Within an ML model of the study of adsorption in HSE06 (starting from r2SCAN's structures), the CaBa15Te8O40(010) surface in P1 is found to have an energy of adsorption of H2O from the Heyd–Scuseria–Ernzerhof (HSE06) functional of -1.02 eV.